Estimates, from a fitted model

For each compound: ML-estimated formation enthalpy per atom [eV per atom]; ML-estimated thermal conductivity [W/m·K]
Co<sub>2</sub>O<sub>3</sub>: -1.3, 17
CuCdO2: -1.0, 6.2
CaV<sub>0.78</sub>W<sub>0.22</sub>O<sub>3</sub>: -2.9, 2.2
CeGeO<sub>4</sub>: -2.8, 8.0
Sr<sub>2</sub>MgTeO<sub>6</sub>: -2.7, 3.5
NaAl: -0.06, 13
Ho<sub>2</sub>C<sub>2</sub>S<sub>7</sub>: -1.0, 1.6
PrBi<sub>3</sub>Br<sub>4</sub>O<sub>4</sub>: -1.7, 0.75